Calculated results with some random noise added

Q: What does approximate HSE06 give for mobile interstitial In carrying total charge +1 in ZrO2 in P21/c (monoclinic)?
A: The activation energy for migration (within the (1 0 0) plane) is 2.13 eV.

Q: What does approximate HSE06 give for the first-neighbour pair formed by substitutional Al on the Hf site and the N_O substitutional defect in HfZrO4 in Pc (an ordered alloy) (remark: Al_Hf–N_O(+4) has rearranged away from the named sites)?
A: The transition level above valence band (+4/+3) is 1.31 eV.

Q: What does approximate HSE06 give for C on Si's site next to Ge on Si's site in alpha-quartz SiO2 in P3221 (remark: the host may rearrange around C_Si–Ge_Si(-2); some electrons of C_Si(-2) may be the host's own; the host may rearrange around C_Si(-2))?
A: The binding energy for E_F pinned at the conduction band's bottom is 1.86 eV.

Task: estimate the approximate HSE06 result for a nearest-neighbor pair of substitutional N on the O sublattice and La substituting for Zr in zircon (ZrSiO4).
Answer: transition level above valence band (-1/-2) 2.45 eV

Task: estimate the approximate HSE06 result for a nearest-neighbor pair of O at a N site and a Hf_Si substitution in β-Si3N4 (remark: the host may rearrange around O_N(0)).
Answer: binding energy, neutral complex from neutral partners 0.92 eV

Task: estimate the approximate HSE06 result for substitutional Al on the Hf site immediately neighbouring Lu on the Hf sublattice in baddeleyite-type HfO2 (remark: the host may rearrange around Al_Hf–Lu_Hf(0)).
Answer: transition level above valence band (0/-2) 1.51 eV

Task: estimate the approximate HSE06 result for a nearest-neighbor pair of a zinc vacancy and nitrogen replacing an oxygen atom in wurtzite ZnO (remark: N_O–v_Zn can rearrange into a lower defect).
Answer: transition level for +1/-2 relative to the VBM 1.6 eV

Task: estimate the approximate HSE06 result for the S_P-Se_P pair in zinc-blende InP.
Answer: complex binding energy for total charge +2 -0.52 eV

Task: estimate the approximate r2SCAN result for Cu atom at an interstitial site, q = +2 in hexagonal La2O3 (unpaired electrons: 1) (remark: The lowest form's or the saddle's largest moves, in the smaller cell and then in HSE06, add up to over 0.8 Å, so HSE06's value is less sure).
Answer: migration barrier (within the (0 0 1) plane) 1.23 eV

Task: estimate the approximate HSE06 result for an extra, interstitial Li atom beside Sc in place of one Ga atom in wurtzite GaN in P63mc.
Answer: binding energy in the neutral charge state -0.37 eV

Q: What does approximate r2SCAN give for Si in interstitial configuration in the 0 charge state in Y2O3 in Ia-3 (bixbyite)?
A: The migration barrier (in all three dimensions) is 1.73 eV.

Q: What does approximate HSE06 give for Be at an Al site next to substitutional Ge on the Al sublattice in wurtzite AlN?
A: The transition level below conduction band (0/-2) is -0.25 eV.

Task: estimate the approximate HSE06 result for an extra, interstitial O atom beside a C_Si substitution in 4H-SiC in P63mc (remark: C_Si–O_i(+3) can rearrange into a lower defect; the host may rearrange around C_Si–O_i(+3); C_Si–O_i(+1) can rearrange into a lower defect; C_Si–O_i can rearrange into a lower defect).
Answer: ε(+3/+1) referenced to the valence band edge 0.37 eV

Q: What does approximate HSE06 give for the O vacancy and Ga at a site normally held by Al side by side in α-Al2O3?
A: The charge transition level (-1/-2) below the conduction band minimum is 0.58 eV.

Task: estimate the approximate HSE06 result for the P_Si-P_Si complex in hafnon (HfSiO4).
Answer: binding energy (positive if they attract) (P_Si(+1) + P_Si(+1) → P_Si–P_Si(+2)) 0.06 eV

Q: What does approximate HSE06 give for a Mg_Sc substitution next to a N atom occupying an O site in bixbyite Sc2O3?
A: The +2/+1 level relative to the VBM is 2 eV.

Q: What does approximate HSE06 give for N on Ge's site next to Sb on Ge's site in diamond-cubic Ge in Fd-3m?
A: The binding energy (positive if they attract) (between neutral defects) is 1.26 eV.

Q: What does approximate HSE06 give for Se on the Si site paired with a Si vacancy carrying total charge +1 in Si in Fd-3m (diamond-cubic, unpaired electrons: 1) (remark: The lowest form's or the saddle's largest moves, in the smaller cell and then in HSE06, add up to over 0.8 Å, so HSE06's value is less sure)?
A: The diffusion barrier (in all three dimensions) is 2.07 eV.

Task: estimate the approximate HSE06 result for a complex of tantalum in place of one tungsten atom and a missing sulfur atom in 2H-WS2 in P63/mmc.
Answer: E_B (neutral) -0.2 eV

Q: What does approximate HSE06 give for a complex of substitutional Sn on the Ge sublattice and a H interstitial in zinc-blende SiGe (an ordered alloy) (remark: Sn_Ge(0) can rearrange into a lower defect)?
A: The binding energy for E_F pinned at mid-gap is 0.41 eV.

Q: What does approximate HSE06 give for O substituting for P in cubic GaP?
A: The location of ε(+1/0) above the valence band edge is 1.11 eV.

Q: What does approximate r2SCAN give for substitutional Sc on the Ga sublattice diffusing with a Ga vacancy, q = -3 in Ga2O3 in C2/m (β-phase) (remark: r2SCAN's barrier changed by -0.47 eV from the smaller supercell to the larger, so it may not be converged in the cell's size)?
A: The long-range migration barrier (along [0 1 0]) is 2.07 eV.

Q: What does approximate HSE06 give for Sn in interstitial configuration with charge +4 in GeO2 in P42/mnm (rutile)?
A: The migration energy (along [0 1 0]) is 2.55 eV.

Task: estimate the approximate HSE06 result for a complex of the Mg-on-Al substitution and N at a site normally held by O at nearest-neighbour separation in rhombohedral LaAlO3 in R-3c (remark: Mg_Al–N_O(+1) has rearranged away from the named sites; the host may rearrange around Mg_Al–N_O(+1)).
Answer: energy of the +2/+1 transition below the conduction band bottom 4.25 eV

Task: estimate the approximate HSE06 result for interstitial Pd diffusion in MgO in Fm-3m (rock-salt, charge +2).
Answer: activation energy for migration (in all three dimensions) 0.84 eV

Q: What does approximate HSE06 give for interstitially diffusing Ar [0] in CaF2 (fluorite-type)?
A: The migration barrier (in all three dimensions) is 1.11 eV.

Task: estimate the approximate r2SCAN result for Cu in interstitial configuration carrying total charge +1 in cubic BN.
Answer: energy barrier for diffusion (excluding formation) (in all three dimensions) 1.08 eV

Q: What does approximate HSE06 give for a nearest-neighbor pair of an O vacancy and B replacing a Be atom in wurtzite BeO (remark: B_Be–v_O(-3) can rearrange into a lower defect; B_Be–v_O can rearrange into a lower defect)?
A: The transition level above valence band (-1/-3) is 8.29 eV.

Q: What does approximate HSE06 give for a nearest-neighbor pair of a Zn_Ga substitution and substitutional magnesium on the gallium sublattice in zinc-blende GaAs (remark: Mg_Ga–Zn_Ga(-1) may not be converged)?
A: The binding energy (attraction positive) for Mg_Ga(-1) + Zn_Ga(-1) + h⁺ → Mg_Ga–Zn_Ga(-1) is -0.08 eV.

Task: estimate the approximate r2SCAN result for He in interstitial configuration in Cu in Fm-3m (fcc).
Answer: diffusion barrier (in all three dimensions) 0.23 eV